Estimates, from a fitted model

ML-estimated bandgap [eV]
Al₂PtS₄ (P3̄m1): 1.82
ZnCu₂Sn₀.₆Ge₀.₄S₄: 1.69
LiSnAsSe₄: 1.47
K₃In₃Ga₄Se₁₂: 2.37
Pt₀.₀₅Pd₀.₉₅O₂: 0.74
PbBiO₂Cl₀.₆Br₀.₄: 2.48
Ag₃AsSe₂.₉₄S₀.₀₆: 1.81
SbSe₂₄I₃: 1.74